Calculated results with some random noise added

| Formula | Case | Theory | Result |
|---|---|---|---|
| silicon | B on Si's site next to Pt on Si's site | approximate HSE06 | binding energy with the Fermi level at mid-gap 0.54 eV |
| ferroelectric orthorhombic HfO2 | first-neighbour pair formed by a single H interstitial and Mg at a site normally held by Hf | approximate HSE06 | binding energy of the complex formed via Mg_Hf(-2) + H_i(+1) → Mg_Hf–H_i(-1) 0.47 eV |